These calculated values have been blurred a little, so none is exact

{"compound": "zircon-type hafnium silicate", "system": "gallium hopping between interstitial positions, 3+ charge state", "method": "approximate r2SCAN", "migration barrier (along [0 0 1]) [eV]": 0.13}
{"compound": "wurtzite aluminum nitride", "system": "Vac_Al-mediated Sn_Al diffusion, 2- charge state", "method": "approximate r2SCAN", "migration barrier (within the (0 0 1) plane) [eV]": 2.76}
{"compound": "orthorhombic disilicon dinitride oxide", "system": "nickel hopping between interstitial positions, neutral charge state", "method": "approximate r2SCAN", "migration barrier (along [0 0 1]) [eV]": 0.93}
{"compound": "zinc blende indium phosphide", "system": "Vac_In-mediated Zr_In diffusion, 2- charge state", "method": "approximate r2SCAN", "migration barrier (in all three dimensions) [eV]": 1.32}
{"compound": "Sc2O3", "space_group": "Ia-3", "system": "Pd migration by the interstitial mechanism, bixbyite, charge +2, unpaired electrons: 2", "method": "approximate r2SCAN", "remark": "If the spin changes on the way, to 0 unpaired electrons, the barrier in r2SCAN could be as low as 1.37 eV; If the spin changes on the way, to 0 unpaired electrons, the barrier in HSE06 could be as low as 1.28 eV", "migration barrier (in all three dimensions) [eV]": 1.84}
{"compound": "monoclinic hafnia", "system": "calcium hopping between interstitial positions, 2+ charge state", "method": "approximate r2SCAN", "migration barrier (within the (-1 0 2) plane) [eV]": 2.26}
{"compound": "rutile germania", "system": "Vac_O-mediated F_O diffusion, 3+ charge state", "method": "approximate HSE06", "remark": "The guest and the vacancy have formal charges of one sign, so they may repel, and be kept together only by the definition", "migration barrier (along [0 0 1]) [eV]": 1.47}
{"compound": "SiO2", "space_group": "P3221", "system": "B migration by the interstitial mechanism, α-quartz, charge -1", "method": "approximate r2SCAN", "remark": "The r2SCAN search in the smaller supercell gave a path whose top lies 0.4 eV above this path's highest saddle in that same cell", "migration barrier (in all three dimensions) [eV]": 2.43}
{"compound": "zinc blende gallium antimonide", "system": "zirconium hopping between interstitial positions, 2+ charge state, unpaired electrons: 2", "method": "approximate r2SCAN", "remark": "If the spin changes on the way, to 0 unpaired electrons, the barrier in r2SCAN could be as low as 1.59 eV", "migration barrier (in all three dimensions) [eV]": 1.59}
{"compound": "orthorhombic yttrium fluoride", "system": "magnesium hopping between interstitial positions, 2+ charge state", "method": "approximate r2SCAN", "migration barrier (along [0 1 0]) [eV]": 2.09}
{"compound": "bulk 2H-tungsten disulfide", "system": "palladium hopping between interstitial positions, neutral charge state", "method": "approximate HSE06", "migration barrier (within the (0 0 1) plane) [eV]": 0.79}
{"compound": "GaAs", "space_group": "F-43m", "system": "Fe migration by the interstitial mechanism, zinc-blende, charge +1, unpaired electrons: 3", "method": "approximate r2SCAN", "remark": "The search reached its limit of time before it had tried every likely hop, so a lower path is likelier than usual", "migration barrier (in all three dimensions) [eV]": 0.35}